Machine-learning estimates, not calculations

| crystal | space group | system | method | remark | result |
|---|---|---|---|---|---|
| polar orthorhombic HfO2 | - | F_O-K_i pair | surrogate HSE06 | shallow levels aren't counted | transition level above valence band (+2/0) 5.15 eV |
| hafnon, HfSiO4 | - | nearest-neighbour pair of the O vacancy and one Cl atom in place of a host O atom | ML-predicted HSE06 | shallow levels aren't counted | -2/-3 ionization level above the VBM 6.84 eV |
| wurtzite GaN | P63mc | Na_Ga-V_N pair | ML-HSE06 | shallow levels aren't counted | transition level above valence band (+1/-1) 1.31 eV |
| hexagonal La2O3 | - | C occupying one O site in the first coordination shell of substitutional Sc on the La site | surrogate HSE06 | shallow levels aren't counted | -1/-2 charge-state transition energy above the VBM 3.68 eV |
| β-Ga2O3 | C2/m | Fe in place of one Ga atom beside C replacing a Ga atom | ML-estimated HSE06 | shallow levels aren't counted | E(+3/+2) − E_VBM 0.09 eV |
| 4H-SiC | - | Te on the Si sublattice immediately neighbouring the H_i defect | ML-estimated HSE06 | shallow levels aren't counted | position of the +1/-1 level above the VBM 2.82 eV |
| InGaZnO4 | P2/m | first-neighbour pair formed by the Zn-on-Ga substitution and the Cd_Zn substitutional defect, an ordered alloy | ML-estimated HSE06 | shallow levels aren't counted | 0/-1 thermodynamic level (from VBM) 0.7 eV |
| wurtzite AlN | P63mc | one As atom in place of a host N atom and the Mn_i defect side by side | estimated HSE06 | shallow levels aren't counted | energy of the +1/0 transition above the valence band top 3.46 eV |
| Hf0.5Zr0.5O2 in hafnia's polar orthorhombic form, with Hf and Zr in alternate (001) planes | - | Cr interstitial paired with Sc at a site normally held by Hf at nearest-neighbour distance | ML-estimated HSE06 | shallow levels aren't counted | transition level above valence band (+3/+2) 1.48 eV |
| beta-Si3N4 | - | Ca at a site normally held by Si immediately neighbouring a single H interstitial | ML-HSE06 | shallow levels aren't counted | transition level above valence band (-1/-3) 4.9 eV |
| diamond cubic Si | - | palladium in place of one silicon atom paired with a chromium interstitial | ML-predicted HSE06 | shallow levels aren't counted | +1/0 level relative to the VBM 0.36 eV |
| bixbyite In2O3 | - | vacancy on the In sublattice with a single Cd atom replacing In as its nearest neighbour | surrogate HSE06 | shallow levels aren't counted | thermodynamic -1/-4 level above the valence band 2.57 eV |